Estimated by a model fitted to DFT

Within surrogate HSE06, a complex of substitutional Al on the Si sublattice and substitutional Cl on the C sublattice in 4H-SiC (remark: shallow levels aren't counted) is found to have a transition level for +2/+1 relative to the VBM of 2.24 eV.
An extra Fe atom between lattice sites and substitutional As on the N site on neighbouring sites in wurtzite GaN was studied in ML-estimated HSE06 (remark: shallow levels aren't counted), where its (+2/+1) level measured from the valence band maximum equals 1.12 eV.
Within surrogate HSE06, Na on Al's site next to interstitial Be in sapphire (Al2O3) (remark: shallow levels aren't counted) is found to have a (+1/0) level measured from the valence band maximum of 0.73 eV.
Within ML-HSE06, Li replacing a Hf atom paired with Ta on the Hf site in HfZrO4 [Pc] (an ordered alloy) (remark: shallow levels aren't counted) is found to have a transition level above valence band (-3/-4) of 5.47 eV.
One B atom in place of a host Si atom paired with a single K interstitial at nearest-neighbour distance in beta-Si3N4 was studied in estimated HSE06 (remark: shallow levels aren't counted), where its transition level above valence band (0/-2) equals 5.44 eV.
Within surrogate HSE06, the nearest-neighbour configuration of substitutional C on the Sn site and the Na_Sn substitutional defect in romarchite (SnO) (remark: shallow levels aren't counted) is found to have a ε(+1/-1) − E_V of 0.46 eV.
Within surrogate HSE06, interstitial K next to interstitial O in polar orthorhombic HfO2 (remark: shallow levels aren't counted) is found to have a (+1/-1) level measured from the valence band maximum of 2.07 eV.
Within surrogate HSE06, the O interstitial paired with Ta occupying one La site at nearest-neighbour distance in A-La2O3 (remark: shallow levels aren't counted) is found to have a transition level above valence band (-1/-2) of 4.71 eV.
Within estimated HSE06, the V_N defect and substitutional Nb on the Al site side by side in wurtzite AlN (remark: shallow levels aren't counted) is found to have a +3/+2 thermodynamic level (from VBM) of 1.85 eV.
Lu on Ge's site next to Ni on Ge's site in rutile GeO2 was studied in ML-predicted HSE06 (remark: shallow levels aren't counted), where its -1/-2 level, VBM-referenced equals 1.8 eV.
Within ML-predicted HSE06, aluminum substituting for zirconium paired with a nitrogen atom at an interstitial site in monoclinic ZrO2 (remark: shallow levels aren't counted) is found to have a thermodynamic +2/+1 level above the valence band of 1.67 eV.
A Ti atom occupying a Ga site paired with a Ga vacancy in zinc-blende GaP [F-43m] was studied in ML-estimated HSE06 (remark: shallow levels aren't counted), where its position of the 0/-1 level above the VBM equals 0.48 eV.
The nearest-neighbour pair of Be on the Zr sublattice and a single Hf atom replacing Si in zircon, ZrSiO4 was studied in ML-estimated HSE06 (remark: shallow levels aren't counted), where its transition level above valence band (+2/+1) equals 0.08 eV.
The As-on-In substitution directly beside Sc substituting for Zn in crystalline InGaZnO4, with Ga and Zn ordered in rows was studied in surrogate HSE06 (remark: shallow levels aren't counted), where its +3/+1 charge-state transition energy above the VBM equals 2.19 eV.
Within estimated HSE06, a complex of Be replacing an In atom and a vacancy on the In site in bixbyite In2O3 (remark: shallow levels aren't counted) is found to have an energy of the 0/-1 transition above the valence band top of 1.72 eV.
A K atom at an interstitial site beside Ti at a Ga site in beta-Ga2O3 was studied in surrogate HSE06 (remark: shallow levels aren't counted), where its +2/+1 level relative to the VBM equals 3.13 eV.